Learned estimates of DFT results for possibly hypothetical materials (not simulated directly):

Calculations on P10 Ra1 Si7 (space group P1, no. 1) with ML-r²SCAN+rVV10 yield a vibrational free energy F$_{vib}$ at T = 100 K of 54 meV atom⁻¹.

Calculations on F1 Ho4 Na5 O16 Si4 (space group I-4, no. 82) with ML-DFT-r2SCAN yield a vibrational free energy F$_{vib}$ at T = 100 K of 71 meV atom⁻¹.

With ML-DFT-r2SCAN, we obtain for La5 O12 Pt2 (space group C2/m, no. 12) a vibrational free energy F$_{vib}$ at T = 100 K of 54 meV atom⁻¹.

With ML-r²SCAN+U, we obtain for Fe2 K1 Na1 O4 (space group P3, no. 143) a vibrational free energy F$_{vib}$ at T = 100 K of 54 meV atom⁻¹.

With ML-r²SCAN+rVV10, we obtain for Ir4Br9Cl3 (space group C2/m) a vibrational free energy F$_{vib}$ at T = 100 K of 24 meV atom⁻¹.

With ML-r²SCAN+rVV10, we obtain for Ba1 F10 Se2 (space group C2/c, no. 15) a vibrational free energy F$_{vib}$ at T = 100 K of 48 meV atom⁻¹.

Calculations on Cr7 In7 Mn2 O33 Sc1 Zn7 (space group P-42$_{1}$c, no. 114) with ML-r²SCAN+U yield a vibrational free energy F$_{vib}$ at T = 100 K of 65 meV atom⁻¹.

With ML-DFT-r2SCAN, we obtain for Bi1 Cl4 Li1 (space group C2/c, no. 15) a vibrational free energy F$_{vib}$ at T = 100 K of 22 meV atom⁻¹.

With ML-r²SCAN+rVV10, we obtain for Y9P2Se8S3 (space group R-3) a vibrational free energy F$_{vib}$ at T = 100 K of 26 meV atom⁻¹.

With ML-DFT-r2SCAN, we obtain for Cr1 Ga20 O48 Sc11 (space group P1, no. 1) a vibrational free energy F$_{vib}$ at T = 100 K of 70 meV atom⁻¹.

With ML-DFT-r2SCAN, we obtain for Ba3 Ge1 O9 Pb1 Si1 (space group P-1, no. 2) a vibrational free energy F$_{vib}$ at T = 100 K of 58 meV atom⁻¹.

With ML-DFT-r2SCAN, we obtain for Ba1 Mn2 O8 (space group Fddd, no. 70) a vibrational free energy F$_{vib}$ at T = 100 K of 71 meV atom⁻¹.

Calculations on B1 Hf1 Pd2 (space group P6$_{2}$22, no. 180) with ML-DFT-r2SCAN yield a vibrational free energy F$_{vib}$ at T = 100 K of 37 meV atom⁻¹.

Calculations on Ir6 La2 Mg5 Nb4 Ru1 (space group P4$_{2}$/mcm, no. 132) with ML-DFT-r2SCAN yield a vibrational free energy F$_{vib}$ at T = 100 K of 26 meV atom⁻¹.

With ML-r²SCAN+rVV10, we obtain for Ag2 Bi2 O1 S1 Se2 (space group P-1, no. 2) a vibrational free energy F$_{vib}$ at T = 100 K of 17 meV atom⁻¹.

Calculations on C3 Cs2 O9 Sr2 (space group I2$_{1}$3, no. 199) with ML-DFT-r2SCAN yield a vibrational free energy F$_{vib}$ at T = 100 K of 84 meV atom⁻¹.